Estimates, from a fitted model

Columns: ML-estimated lattice part of the thermal conductivity [W/(m K)]; ML-estimated formation energy [eV atom⁻¹]; ML-estimated melting point [K]; ML-estimated volume modulus [GPa]; ML-estimated shear modulus [GPa]
Sn2Sb2Te5: 0.52, -0.24, 813, 34.7, 17.3
NbNiN: 14.8, -0.75, 1767, 254, 119
Eu0.96Fe4Sb11.5818Bi0.3582: 1.48, -0.21, 1154, 87, 52
Ba1.6Sr0.4As: 1.23, -1.05, 1446, 31.5, 17.7
RuSi0.8N0.2: 7.2, -0.49, 1826, 230, 110
CaAg2Te2: 0.54, -0.78, 1275, 46.2, 15.4
Nb0.85CoSb0.75As0.25: 4.30, -0.41, 1628, 151, 77
Sn2In2Te5: 0.62, -0.33, 808, 32.0, 16.1
CoBiSeS: 2.08, -0.38, 1102, 61, 28.5
SnIn2Te4: 0.63, -0.36, 898, 25.8, 14.9
Ho3OEr7 (Cmcm): 2.69, -0.59, 1557, 54, 30.3
Sr2In5As5: 2.62, -0.65, 1246, 54, 30.0
SrMgSiS4: 1.73, -1.61, 1419, 44.6, 23.5
Li0.01Bi2Te2.88S0.12: 0.81, -0.17, 840, 35.5, 18.4
AgCdP (F-43m): 1.23, -0.11, 1043, 80, 29.6
SrCd2Bi2: 1.10, -0.42, 878, 38.8, 15.5
Ba3Zn2Bi4: 0.87, -0.75, 1155, 35.0, 19.5
SrNa2O2: 5.1, -2.15, 1689, 66, 42.9
Te0.97H0.03: 1.10, 0.02, 628, 20.0, 15.1
Sc0.7176Ba0.2024Co4In12.04: 1.41, -0.16, 1064, 81, 44.9
CaMg2O2: 8.1, -2.43, 1788, 89, 55
Co2Mn0.8372Rh0.0728Si0.93: 15.3, -0.45, 1656, 223, 103
Y0.486Hf0.324CoSb: 4.11, -0.73, 1695, 112, 69
Pr0.16Zr1.84Sb (I4/mmm): 3.41, -0.83, 2193, 100, 53